Estimates, from a fitted model

Columns: ML-estimated dielectric constant; ML-estimated Debye temperature [K]
Ca₅Nb₆CoGe₂O₂₅: 22 460
LiEuMo2O8: 10 350
I41/amd Ca2MgO4: 11 580
LuY₂BrO₄: 12 350
Ca₀.₉₂Co₁.₀₈GeO₄: 11 450
Bi12.98Sm1.02ReO24.5: 43 240
Ba1.98Sr0.02TbNbCe0.018O6.036: 41 420
SrMo₂PbO₆: 31 420
Ca₂LaSbO₆ (R3̄, rhombohedral): 18 470
SeF₂: 5.6 180
Cs₆Ce₃CoCl₂₀: 6.7 150
Li₂V₂PdO₇: 9 390
FeSc₂Se₄: 14 260
Sr₂CaGe₂O₇: 10 400
Eu₀.₀₂Y₀.₉₈VO₄: 11 470
NiMnAs₂O₆: 9 410
Sr4Nd0.5Rh0.5Fe3O10: 21 420
Ba2LaTaO6: 40 320
P21/c AlBa2NbO6: 22 510
Ba3RbPO6: 15 270
La₃Zn₁₁Fe₂Sb₃O₁₃: 20 320
SrY₀.₀₀₂Zr₀.₉₉₈O₃: 35 540
O₄PTe: 12 370
iron(II) chromate: 13 470
Ba5NaNb3O18Ta2: 45 380
Ba5Ta3.32Nb0.68O15: 29 360
KCaAs₃O₉ (P1̄, triclinic): 7.8 360
RbSiIO₆: 6.5 340
Sr2MgSO6: 12 540
AlO: 7.6 660
HfZnSb₂O₆: 14 290
Cu0.9Zn0.1NiO2: 12 450